# Values estimated by a neural network (not simulated directly)

ML-r2SCAN with hybrid band edges run on GaN covered by Hf0.7Lu0.3O1.85 (remark: a learned potential made the glass; this method failed a lab check) finished: conduction-band offset ΔE_c (Hf0.7Lu0.3O1.85 relative to GaN) = 1.81 eV
ML-r2SCAN with hybrid band edges run on GaN covered by Mg0.6Ta0.4O1.16N0.29 (remark: a learned potential made the glass; this method failed a lab check) finished: conduction-band offset ΔE_c (Mg0.6Ta0.4O1.16N0.29 relative to GaN) = 1.17 eV
ML-r2SCAN with hybrid band edges run on 4H-SiC covered by Sc0.7Ga0.3O1.5 (remark: a learned potential made the glass; this method failed a lab check) finished: conduction-band offset ΔE_c (Sc0.7Ga0.3O1.5 relative to 4H-SiC) = 0.36 eV
ML-r2SCAN with hybrid band edges run on GaN covered by Dy0.5Zr0.5O1.5N0.17 (remark: a learned potential made the glass; this method failed a lab check; 4f levels left out) finished: conduction-band offset ΔE_c (Dy0.5Zr0.5O1.5N0.17 relative to GaN) = 1.32 eV
ML-r2SCAN with hybrid band edges run on WS2 monolayer covered by Sc0.8Tm0.2O1.09N0.27 (remark: a learned potential made the glass; this method failed a lab check; 4f levels left out) finished: conduction-band offset ΔE_c (Sc0.8Tm0.2O1.09N0.27 relative to WS2) = 2.37 eV
ML-r2SCAN with hybrid band edges run on 4H-SiC covered by InPO4 (remark: a learned potential made the glass; this method failed a lab check) finished: conduction-band offset ΔE_c (InPO4 relative to 4H-SiC) = 0.12 eV
ML-r2SCAN with hybrid band edges run on amorphous Dy0.6Ga0.4O1.5 on GaN (remark: a learned potential made the glass; this method failed a lab check; 4f levels left out) finished: conduction-band offset ΔE_c (Dy0.6Ga0.4O1.5 relative to GaN) = 1.05 eV
ML-r2SCAN with hybrid band edges run on GaN covered by MgTiS3 (remark: a learned potential made the glass; this method failed a lab check) finished: conduction-band offset ΔE_c (MgTiS3 relative to GaN) = 0.63 eV
ML-r2SCAN with hybrid band edges run on amorphous Ga1O1.09N0.27 on 4H-SiC (remark: a learned potential made the glass; this method failed a lab check) finished: conduction-band offset ΔE_c (Ga1O1.09N0.27 relative to 4H-SiC) = -1.21 eV
ML-r2SCAN with hybrid band edges run on GaN covered by Hf0.6Lu0.4O1.8 (remark: a learned potential made the glass; this method failed a lab check) finished: conduction-band offset ΔE_c (Hf0.6Lu0.4O1.8 relative to GaN) = 1.77 eV
ML-r2SCAN with hybrid band edges run on AlGaAs2 covered by B2Si2O7 (remark: a learned potential made the glass; this method failed a lab check) finished: conduction-band offset ΔE_c (B2Si2O7 relative to AlGaAs2) = 3.30 eV
ML-r2SCAN with hybrid band edges run on InP covered by Ge0.9Al0.1O1.95 (remark: a learned potential made the glass; this method failed a lab check) finished: conduction-band offset ΔE_c (Ge0.9Al0.1O1.95 relative to InP) = 1.64 eV
ML-r2SCAN with hybrid band edges run on 4H-SiC covered by La0.8Zr0.2O1.16N0.29 (remark: a learned potential made the glass; this method failed a lab check) finished: conduction-band offset ΔE_c (La0.8Zr0.2O1.16N0.29 relative to 4H-SiC) = -0.01 eV
ML-r2SCAN with hybrid band edges run on In2AsP covered by Ca0.6Si0.4O1.4 (remark: a learned potential made the glass; this method failed a lab check) finished: conduction-band offset ΔE_c (Ca0.6Si0.4O1.4 relative to In2AsP) = 3.51 eV
ML-r2SCAN with hybrid band edges run on InGaP2 covered by Ti0.6Hf0.4O2 (remark: a learned potential made the glass; this method failed a lab check) finished: conduction-band offset ΔE_c (Ti0.6Hf0.4O2 relative to InGaP2) = 0.94 eV
ML-r2SCAN with hybrid band edges run on InGaAs2 covered by Ge0.6Al0.4O1.8 (remark: a learned potential made the glass; this method failed a lab check) finished: conduction-band offset ΔE_c (Ge0.6Al0.4O1.8 relative to InGaAs2) = 2.09 eV
ML-r2SCAN with hybrid band edges run on GaAs covered by Y0.7Si0.3O1.41N0.16 (remark: a learned potential made the glass; this method failed a lab check) finished: conduction-band offset ΔE_c (Y0.7Si0.3O1.41N0.16 relative to GaAs) = 2.21 eV
ML-r2SCAN with hybrid band edges run on amorphous Y0.9Nb0.1O1.6 on monolayer WS2 (remark: a learned potential made the glass; this method failed a lab check) finished: conduction-band offset ΔE_c (Y0.9Nb0.1O1.6 relative to WS2) = 2.92 eV
ML-r2SCAN with hybrid band edges run on GaN covered by B0.6Nb0.4O1.9 (remark: a learned potential made the glass; this method failed a lab check) finished: conduction-band offset ΔE_c (B0.6Nb0.4O1.9 relative to GaN) = 1.36 eV
ML-r2SCAN with hybrid band edges run on GaN covered by Zn0.8Lu0.2O1.1 (remark: a learned potential made the glass; this method failed a lab check) finished: conduction-band offset ΔE_c (Zn0.8Lu0.2O1.1 relative to GaN) = -0.37 eV
ML-r2SCAN with hybrid band edges run on MoS2 monolayer covered by Tm2Ge2O7 (remark: a learned potential made the glass; this method failed a lab check; 4f levels left out) finished: conduction-band offset ΔE_c (Tm2Ge2O7 relative to MoS2) = 1.79 eV
ML-r2SCAN with hybrid band edges run on 4H-SiC covered by Al0.5Hf0.5O1.5N0.17 (remark: a learned potential made the glass; this method failed a lab check) finished: conduction-band offset ΔE_c (Al0.5Hf0.5O1.5N0.17 relative to 4H-SiC) = 0.86 eV
ML-r2SCAN with hybrid band edges run on GaN covered by Nb0.8Zr0.2O2.06N0.23 (remark: a learned potential made the glass; this method failed a lab check) finished: conduction-band offset ΔE_c (Nb0.8Zr0.2O2.06N0.23 relative to GaN) = 0.60 eV
ML-r2SCAN with hybrid band edges run on Ge7Sn covered by Y2O3 (remark: a learned potential made the glass; this method failed a lab check) finished: conduction-band offset ΔE_c (Y2O3 relative to Ge7Sn) = 2.83 eV